{"compound": "Zn0.625Cd0.375S0.125Se0.875/GaP0.25As0.75 heterojunction on Ge(110)", "method": "ML-HSE06 + spin-orbit coupling", "remark": "this method failed a lab check", "band offset VBM(Zn0.625Cd0.375S0.125Se0.875) − VBM(GaAs0.75P0.25) [eV]": -0.76}
{"compound": "Ga0.4375In0.5625P/Al0.8125Ga0.1875As0.6875Sb0.3125 heterojunction on InAs(110)", "method": "ML-HSE06 + spin-orbit coupling", "remark": "this method failed a lab check", "band offset VBM(In0.5625Ga0.4375P) − VBM(Al0.8125Ga0.1875As0.6875Sb0.3125) [eV]": -0.19}
{"compound": "Ge0.5625Si0.4375/GaAs heterojunction on Ge(001)", "method": "ML-HSE06 + spin-orbit coupling", "remark": "this method failed a lab check", "band offset VBM(Si0.4375Ge0.5625) − VBM(GaAs) [eV]": 0.25}
{"compound": "Ge/Al0.625In0.375P heterojunction on Si0.875Ge0.125(001)", "method": "ML-HSE06 + spin-orbit coupling", "remark": "this method failed a lab check", "band offset VBM(Ge) − VBM(In0.375Al0.625P) [eV]": 1.42}
{"compound": "Ga0.4375In0.5625As/Zn0.4375Cd0.1875Mg0.375Se0.5625Te0.4375 heterojunction on InP(001)", "method": "ML-HSE06 + spin-orbit coupling", "remark": "this method failed a lab check", "band offset VBM(In0.5625Ga0.4375As) − VBM(Zn0.4375Cd0.1875Mg0.375Se0.5625Te0.4375) [eV]": 0.56}
{"compound": "GaSb0.5625As0.4375/Ga0.9375In0.0625Sb heterojunction on InAs(001)", "method": "ML-HSE06 + spin-orbit coupling", "remark": "this method failed a lab check", "band offset VBM(GaAs0.4375Sb0.5625) − VBM(In0.0625Ga0.9375Sb) [eV]": -0.12}
{"compound": "Mg0.3125Hg0.6875S/MgSe heterojunction on MgS0.3125Se0.6875(001)", "method": "ML-HSE06 + spin-orbit coupling", "remark": "this method failed a lab check", "band offset VBM(Hg0.6875Mg0.3125S) − VBM(MgSe) [eV]": 0.53}
{"compound": "Mg0.0625Zn0.9375O/AlN on In0.08Ga0.92N(0001)", "method": "ML-HSE06 + spin-orbit coupling", "remark": "this method failed a lab check", "band offset VBM(Mg0.0625Zn0.9375O) − VBM(AlN) [eV]": 0.46}